To the reader: each result here is what a machine-learned model estimates the named functional would give, not a calculation or measurement. Some random noise has been added.

Entry for the CaPb3/Si(001) interface with an interstitial F atom (remark: an idealized interface): ML-estimated r2SCAN segregation energy (minimum dopant energy over interface sites minus its energy within the semiconductor) = -3.5 eV.
Going by ML-estimated HSE06, the pair binding energy (energy of the isolated neutral defects minus that of the neutral pair) for interstitial O and Bi on the Si sublattice on neighbouring sites in silicon should be 0.5 eV.
Question: For a pair of adjacent defects in monolayer WSe2 comprising Pd substituting for W and a vacancy on the W sublattice (remark: all defects neutral), what is the pair binding energy in ML-estimated HSE06? Answer: 0.6 eV.
Within ML-estimated r2SCAN+rVV10, the relaxed work of separation (cost per unit area of detaching the film, with the impurity on the more favourable face) for the Au(001)/PtCoO2(01-12) (delafossite structure) stack with P at 12.7 atoms per nm² between the layers (remark: this method has passed no lab check, and failed one on pairs that react) comes to 1.83 J/m².
